Estimated by a model fitted to DFT

monoclinic HfO2, Cu–Cd defect pair (Cu_i–Cd_Hf) | surrogate HSE06 hybrid DFT (remark: shallow levels aren't counted) | acceptor ionization energy (−1/0) 3.05 eV
alpha-quartz GeO2 (P3121), K on Ge's site next to Zr on Ge's site | ML-predicted HSE06 hybrid DFT (remark: shallow levels aren't counted) | ε(+1/+2) − E_v 0.54 eV
4H-SiC (P63mc), As on C's site next to a vacancy of C | surrogate HSE06 hybrid DFT (remark: shallow levels aren't counted) | ε(+1/+2) − E_v 1.09 eV
zinc-blende AlAs (F-43m), Zr on Al's site next to Zr on Al's site | ML-HSE06 hybrid DFT (remark: shallow levels aren't counted) | ε(0/+1) − E_v 1.39 eV
zinc blende GaAs (F-43m), C–B defect pair (C_Ga–B_Ga) | estimated HSE06 hybrid DFT (remark: shallow levels aren't counted) | acceptor ionization energy (−1/0) 1.26 eV
baddeleyite (ZrO2), S–Ga defect pair (S_O–Ga_Zr) | ML-estimated HSE06 hybrid DFT (remark: shallow levels aren't counted) | ε(+1/+3) − E_v 1.94 eV
2H-MoS2 (P63/mmc), Ga on S's site next to W on Mo's site | ML-HSE06 hybrid DFT (remark: shallow levels aren't counted) | acceptor ionization energy (−1/0) 0.85 eV
h-BN, Ta–Se defect pair (Ta_B–Se_N) | ML-HSE06 hybrid DFT (remark: shallow levels aren't counted) | ε(+2/+3) − E_v 1.31 eV
rock salt MgO, Sn–Hf defect pair (Sn_Mg–Hf_Mg) | ML-predicted HSE06 hybrid DFT (remark: shallow levels aren't counted) | ε(+1/+2) − E_v 5.09 eV
corundum (Al2O3), Li–Fe defect pair (Li_Al–Fe_Al) | estimated HSE06 hybrid DFT (remark: shallow levels aren't counted) | acceptor ionization energy (−1/0) 1.5 eV
w-AlN, C–Se defect pair (C_i–Se_N) | estimated HSE06 hybrid DFT (remark: shallow levels aren't counted) | ε(+1/+2) − E_v 1.64 eV
alpha-quartz SiO2, Cu–Sr defect pair (Cu_i–Sr_Si) | estimated HSE06 hybrid DFT (remark: shallow levels aren't counted) | ε(−3/−1) − E_v 7.44 eV
bixbyite In2O3, Y–Na defect pair (Y_In–Na_In) | estimated HSE06 hybrid DFT (remark: shallow levels aren't counted) | acceptor ionization energy (−1/0) 0.89 eV
wurtzite BeO (P6_3mc), Si–Fe defect pair (Si_Be–Fe_Be) | ML-HSE06 hybrid DFT (remark: shallow levels aren't counted) | ε(+2/+3) − E_v 1.97 eV
β-Ga2O3, H–Mo defect pair (H_i–Mo_Ga) | estimated HSE06 hybrid DFT (remark: shallow levels aren't counted) | ε(+3/+4) − E_v 1.08 eV
beta-Si3N4 (P63/m), Cd on Si's site next to interstitial Na | ML-predicted HSE06 hybrid DFT (remark: shallow levels aren't counted) | ε(0/+1) − E_v 0.25 eV